Approximate values from a learned model (not first-principles results)

formula	space group	system	method	result
YTm15TaGaPt12	P2/m	-	ML-r²SCAN	lowest plasma frequency 2.29 eV
Ba9Ca3P8N4O42	P-1	-	ML-r2SCAN shifted to the HSE06 gap	refractive index at 589 nm 1.68
C25H34Se3	P1	-	ML-r2SCAN+rVV10 shifted to the HSE06 gap	birefringence at long wavelengths 0.177
ZrMn8Ru2Si9	R-3m	-	ML-PBEsol	magnetic moment 0.001 μB/atom
ZrNb2In8W	Amm2	-	ML-r2SCAN+rVV10	states at the Fermi level 0.410 per eV per atom
MgBe4Se5	I-4	-	ML-r2SCAN+rVV10 and r2SCAN	largest shear d 2.41 pC/N
Pt3MnNi2Al3	P-62m	-	ML-r²SCAN	mean interband ε2 from 800 to 2500 nm 38.1
Zr6Sc2Fe3Mo2W5	R3m	-	ML-r²SCAN	mean interband ε2 from 800 to 2500 nm 50.2
Ca4SnP4	P42/nmc	-	ML-r2SCAN and r2SCAN+rVV10	highest polar longitudinal frequency 356 cm-1
ZrAg2Ge2Se3S5	P2	at 300 K	ML-r2SCAN+rVV10	isochoric heat capacity 1.60 MJ/(m³ K)
CdTa2N4	Fd-3m	-	ML-r²SCAN	zero point energy 65.6 meV/atom
CaV4O10	Pmm2	-	ML-r2SCAN+U and HSE06	largest clamped film e31f 0.297 C/m²